- MnC12N4H8S2Cl2 (P-1, no. 2): ML-r²SCAN+rVV10 hole effective mass 11.0 m₀
- KPrTeBr2 (Pnma): ML-r²SCAN+rVV10, without spin-orbit coupling, averaged at 300 K, over all directions direction-averaged hole mass 1.13 m₀
- AgAuCl6Rb2 (I4/mmm, no. 139): ML-r²SCAN+rVV10 hole effective mass 0.36 m₀
- Cu3Ge2MgO8 (P43212, no. 96): ML-r²SCAN+U hole effective mass 12.1 m₀
- Na9Mg15Te4H3Se14 (Pm-3m): ML-r²SCAN+rVV10 hole effective mass 1.40 m₀
- MoO24Sc7Y8 (P-1, no. 2): ML-r2SCAN hole effective mass 19.0 m₀
- C4H3N5 (P21/c, no. 14): ML-r²SCAN+rVV10 hole effective mass 8.0 m₀
- Li3Ti4Ir4CuSi4 (P-43m): ML-r2SCAN hole effective mass 1.14 m₀
- Ba3P6SiSn3 (Cc, no. 9): ML-HSE06 with spin-orbit coupling where it matters, averaged at 300 K, over all directions avg. m_h* at the HSE06 level 1.19 m₀
- Cs3NbSe4 (P-43m): ML-r²SCAN+rVV10 hole effective mass 2.91 m₀
- BiS8Tl4Y3 (R-3m, no. 166): ML-r²SCAN+rVV10 hole effective mass 0.35 m₀
- GeBr2Cl2 (F-43m): ML-r²SCAN+rVV10 hole effective mass 3.8 m₀
- CaY2Ge4O12 (P4/nbm): ML-r²SCAN+rVV10 hole effective mass 3.8 m₀
- C13H11Cl2N2Sb (P21/m, no. 11): ML-r²SCAN+rVV10 hole effective mass 4.4 m₀
- Cl2O5 (P21/c, no. 14): ML-r2SCAN hole effective mass 5.9 m₀
- C18H20Br4O6 (P-1, no. 2): ML-r²SCAN+rVV10 hole effective mass 6.4 m₀
- Sr2CrHfO6 (I4/mmm): ML-r²SCAN+U hole effective mass 3.6 m₀
- Mg10Ni4O23Sb3 (Pc, no. 7): ML-r²SCAN+U hole effective mass 7.1 m₀
- HSe2V (P21/m, no. 11): ML-r²SCAN+rVV10 hole effective mass 1.82 m₀
- Ca9Sb2Te6 (P-31m, no. 162): ML-r²SCAN+rVV10 hole effective mass 0.56 m₀
- Ag3CoK3O9Th (P-1, no. 2): ML-r2SCAN hole effective mass 2.41 m₀
- ordered CdTe0.75S0.25 (Pmm2, no. 25): ML-r²SCAN+rVV10 hole effective mass 0.50 m₀
- CdCl6Rb2Zn (P1, no. 1): ML-r²SCAN+rVV10 hole effective mass 2.41 m₀
- B4Ir2O15Y12 (Pnn2, no. 34): ML-r2SCAN hole effective mass 1.93 m₀